Estimates, from a fitted model

For each compound: ML-estimated indentation hardness [gigapascals]; ML-estimated coefficient of thermal expansion [10⁻⁶/K]; ML-estimated thermal conductivity [W/(m K)]; ML-estimated shear modulus [GPa]; ML-estimated bulk modulus [GPa]
AlH₄O₂F₃: 2.56 22 3.66 30.5 35
Lu₂Ge₈Te₅Se₆: 1.56 14 0.70 18.3 40
V₂ZnC: 5.8 9 26.8 105 170
Nb₁₇Sb₃₁: 5.2 9 6.8 77 110
GdNiGe: 5.0 13 10.2 52 100
Ta3MgN2: 9.3 7.6 15.0 127 250
Nb4BTe8 [Pbam]: 3.00 14 1.35 27.5 48
Ru0.89Os0.08Ir0.03As1.2Pb0.8: 4.15 12 3.26 44.5 100
Hf₂ZrNiPd₃Ge₄: 6.2 11 7.2 65 160
Sc2BPt6: 6.5 9 24.6 87 220
Gd2CdGe2: 4.11 13 9.7 47.6 77
TbMn2VGa: 5.4 13 4.32 54 90
Ca5Si2GeO11: 7.0 10 2.23 45.4 100
Cr1.7Li1.3: 1.62 23 18.5 27.7 51
ScMnB₄: 23.6 8 33.5 192 210
Ta0.64V0.36C: 33.3 7.5 25.4 215 320
Al₂ZrO₄F₂: 13.2 6.9 6.8 100 160
MgRh3: 1.81 11 44.2 79 180
Nb₀.₈Mn₂.₂: 7.8 14 7.6 86 150
Ir₂.₈₅Os₀.₁₅N₁.₀₈: 10.4 5.5 21.9 131 360
HoIrC₂: 9.7 8 15.3 90 200
CaB0.32Ge1.2Pd1.8: 5.4 15 12.0 35.1 100
Pr₂HoNbO₇: 8.0 9 0.87 73 130
GaNb₄C₃: 3.79 8 20.6 136 220